Surrogate-model predictions for known or invented materials:

Calculations on ordered Cs$_{0.75}$Li$_{0.25}$F in C2/m with ML-r2SCAN yield an effective mass of holes of 6 m_e. Calculations on K$_2$Ge$_2$Te$_3$ in P2$_1$3 with ML-r2SCAN+rVV10 yield an effective mass of holes of 3.2 m_e. Calculations on WN$_2$ in Cm with ML-r2SCAN yield an effective mass of holes of 0.8 m_e. Calculations on BiGaBa in P3m1 with ML-r2SCAN+rVV10 yield an effective mass of holes of 0.23 m_e. With ML-r2SCAN+rVV10, we obtain for CdSb$_2$Se$_4$ in I$\bar{4}$ an effective mass of holes of 1.0 m_e. With ML-r2SCAN, we obtain for Ga$_3$Rb$_2$ in I4/mmm an effective mass of holes of 0.6 m_e. With ML-r2SCAN+rVV10, we obtain for Mn$_6$H$_{14}$Cl$_4$B$_4$ in Pnnm an effective mass of holes of 6 m_e. Calculations on YNi$_2$BiO$_6$ in R3 with ML-r2SCAN+U yield an effective mass of holes of 7 m_e.